Within ML-HSE, the (113) surface of Sc2Se2O (Pmmn) (from the bulk band edges) is found to have an IP of 5.87 eV.

amorphous Al₂O₃ covered by HfGe was studied in ML-r²SCAN (remark: a learned potential made the glass), where its rigid work of separation equals 1.63 J/m².

Within an ML model of the study of adsorption in HSE06+D4 (starting from r²SCAN's structures), the (112̄2) surface of In₂SbTe (P6̄m2, no. 187) is found to have a H adsorption energy (HSE06+D4) of 0.20 eV.

Within ML-HSE, NiFeZr₂O₆ (C2/c, no. 15) is found to have an estimated E_gap of 2.93 eV.

Within an ML model of the study of adsorption in HSE06+D4 (starting from r²SCAN's structures), the (101̄10) surface of Ti₂Ga₂N (R3̄m, no. 166) is found to have a Cl adsorption energy (HSE06+D4) of -1.94 eV.

amorphous Hf0.8Al0.2O1.9 on monolayer MoS2 was studied in ML-r²SCAN with hybrid band edges (remark: a learned potential made the glass; this method failed a lab check), where its conduction band offset (barrier for electrons) equals 2.36 eV.

Within ML-r²SCAN, Fe₂Co₁₀Ni₃C₃N₂ (Pm, no. 6) is found to have a resistivity ρ at 300 K of 67 micro-ohm cm.

Within ML-BEEF-vdW, on RPBE's structures, the (010) surface of Ti₅C₆ (Cmmm, no. 65) is found to have a ΔE_ads of H* (DFT, BEEF-vdW) of -0.43 eV.

NaRuCl₅ (C2/c, no. 15) was studied in ML-HSE, where its estimated E_gap equals 1.72 eV.

A dilute Mg impurity in Co (Fm3̄m, no. 225) was studied in ML-r²SCAN, where its heat of solution ΔH_sol from the pure element equals 0.68 eV.

Ca₅Mg₄(AsO₄)₆ (I4₁22, no. 98) was studied in ML-r²SCAN, where its total (electronic + ionic) dielectric constant equals 9.2.

tetragonal BaNi₂P₄ was studied in ML-r²SCAN (remark: without LO-TO splitting), where its highest phonon wavenumber at q = 0 (without LO–TO splitting) equals 455 1/cm.

NdSF (P4/nmm, no. 129) was studied in ML-r²SCAN, where its total (electronic + ionic) dielectric constant equals 15.1.

The (111) surface of LiGaSn (F4̄3m, no. 216) was studied in ML-r²SCAN+rVV10, where its surface energy σ equals 0.85 J/m².

Within ML-r²SCAN, amorphous S oxynitride with 22% N (remark: a learned potential made the glass) is found to have a static relative permittivity of 6.39.

Within ML-r²SCAN, the (101̄7) surface of Zn₇Ga₆ (R3̄m, no. 166) is found to have a surface energy σ of 0.57 J/m².

La₆Mg₃Pt₂S₄N₁₂ (Fd3̄m, no. 227) was studied in ML-r²SCAN, quasi-harmonic to first order, where its direction-averaged linear expansion coefficient α_L(300 K) computed with the r2SCAN functional equals 10.0 ppm/K.

Within ML-r²SCAN+rVV10, the (011̄2) surface of Na₂MgY₂Te₅ (P3m1, no. 156) is found to have a surface energy σ of 0.50 J/m².

Within ML-r²SCAN, amorphous Sb oxynitride with 5% N (remark: a learned potential made the glass) is found to have an estimated band gap (tail states included) of 2.14 eV.

Within ML-r²SCAN, amorphous SiO2/HfO2 with an oxide layer of 75% P and 25% U (remark: a learned potential made the glass; this method failed a lab check; the HfO2 is largely crystalline) is found to have a ΔVt of -0.533 V.

Within ML-r²SCAN, a neutral vacancy on the indium sublattice (VIn) in MgNi₄In₃ (Im3̄m, no. 229) (In-rich conditions) is found to have an E_form of 1.34 eV.

Within ML-r²SCAN+rVV10, the (001) surface of (NO)(B₂F₇) (P1, no. 1) (from the bulk band edges) is found to have an IP of 9.73 eV.

a cubic SnTe(111)/tetragonal AgAlSe₂(110) junction was studied in ML-r²SCAN+rVV10 (remark: this method failed a lab check), where its work of separation W_sep equals 0.38 J/m².

Within ML-r²SCAN, the (112̄) surface of LuAl₅S₉ (C2/m, no. 12) (from the bulk band edges) is found to have an IP of 6.36 eV.